Estimates for ideal, clean interfaces

Compound & Theory & Remark & Result \\
\hline
Pm-3n W(110) on I4/mmm Ba2HfS4(110) & surrogate r²SCAN+rVV10 & this method failed a lab check: work of separation & interface separation energy 2.1 J/m² \\
Fe3Al2Si4(010)/cubic HfO2(110) interface & surrogate r²SCAN+rVV10 & this method failed a lab check: work of separation & interface separation energy 2.6 J/m² \\
TaP(103)/PtCoO2(01-12) interface & surrogate r²SCAN+rVV10 & - & interface separation energy 1.9 J/m² \\
Zr5Ge3(10-10)/Cr5B3(101) interface & surrogate r²SCAN+rVV10 & - & interface separation energy 4.4 J/m² \\
Na(100)/GaO2H(100) interface & surrogate r²SCAN+rVV10 & this method failed a lab check: work of separation & interface separation energy 0.6 J/m² \\
I-42d CuGaS2(101) on Fm-3m HgF2(110) & surrogate r²SCAN+rVV10 & - & interface separation energy 1.2 J/m² \\
Li2Se(110)/Y2Ti2O7(110) interface & surrogate r²SCAN+rVV10 & - & interface separation energy 0.6 J/m² \\
HfGe2(010)/Zr2Si(101) interface & surrogate r²SCAN+rVV10 & - & interface separation energy 3.1 J/m² \\
Ir(001)/C40-structured VSi2(0001) & surrogate r²SCAN+rVV10 & this method has passed no lab check, and failed one on pairs that react & work of interfacial separation per unit area 5.7 J/m² \\
LuIr2(110)/Bi4Ge3O12(110) interface & surrogate r²SCAN+rVV10 & this method failed a lab check: work of separation & interface separation energy 2.5 J/m² \\
Au(100)/TaIrTe4(001) interface & surrogate r²SCAN+rVV10 & - & interface separation energy 0.9 J/m² \\
P63/mmc RhTe(10-11) on P4132 Mo3Al2C(110) & surrogate r²SCAN+rVV10 & - & interface separation energy 3.3 J/m² \\